Estimates from a network trained on simulations for known or invented materials:

We ran ML-r2SCAN+rVV10 on Sr(111)/B-terminated aluminium diboride-structured NbB2(0001) (remark: this method failed a lab check) and found that its interface separation energy is 2.95 J/m².
When Ca(111)/thortveitite-structured Y2Si2O7(111) is calculated with ML-r2SCAN+rVV10 (remark: this method failed a lab check), the interface separation energy is 1.05 J/m².